ML-r2SCAN gives crystalline In3Cu on amorphous ZrO2 (remark: a learned potential made the glass) a unrelaxed work of separation of 0.4 J/m².
ML-r2SCAN+rVV10 gives amorphous N63Nb37 oxide (remark: a learned potential made the glass) a formation energy of -1.9 eV/atom.
ML-r2SCAN gives rhombohedral LiBa2Al3 (10-14) in R-3m, #166 a surface energy of 0.6 J/m2.
ML-r2SCAN+rVV10 predicts that a GaP(110)/TlCl(100) stack (remark: this method failed a lab check) has a work of separation of 0.3 J/m².
ML-r2SCAN+U gives a neutral V_Ni center in orthorhombic Ba2Mg2Ni10O17 in Fmmm, #69 (at the Ni-rich extreme) a formation energy of 3.2 eV.
ML-r2SCAN gives the Cu_Si + Si_Cu antisite pair in orthorhombic CuSi2Sb3 in Imm2, #44 (charge: 0) an energy to exchange two nearby atoms of 0.9 eV.
ML-r2SCAN predicts that tetragonal Co3SiNi6Pt2 in P4mm, #99 has a shear modulus of 90 GPa.
ML-r2SCAN+U predicts that tetragonal Sr3Fe2O5Cl2 (312) in I4/mmm, #139 has an ionization potential of 4.8 eV.
ML-r2SCAN gives hexagonal MoPtSi4 in P63/mmc, #194 an estimated band gap of 0.0 eV.
ML-HSE06 with spin–orbit coupling gives the Cd0.8125Zn0.1875Se/Hg0.25Cd0.3125Mg0.4375Se heterojunction, pseudomorphic on InP(001) (remark: this method failed a lab check) a hole barrier from the first layer into the second of 0.1 eV.
ML-r2SCAN, quasi-harmonic to first order gives tetragonal CaCoSi3 in I4mm, #107 a mean linear thermal expansion at 300 K by r2SCAN of 11 10⁻⁶/K.
ML-r2SCAN with hybrid band edges gives an a-Y0.7Ta0.3O1.54N0.17/InAs gate stack (remark: a learned potential made the glass; this method failed a lab check) an electron barrier of 3.0 eV.
ML-r2SCAN gives orthorhombic In15Cu5Te4P10S6 in Fmm2, #42 an electronic permittivity by r2SCAN of 10.
ML-r2SCAN+rVV10 predicts that 2L-NbNi2Te2 (remark: this method failed a lab check) has a work of separation of 0.38 J/m².
ML-r2SCAN predicts that orthorhombic BaLa2Sn3Pd (010) in Cmmm, #65 has a surface energy of 0.4 J/m2.
ML-HSE06 predicts that a F_i center in cubic SrSnF6 in Fm-3m, #225 (remark: further charges may be stable) has a transition level above valence band (+1/0) of 0.7 eV.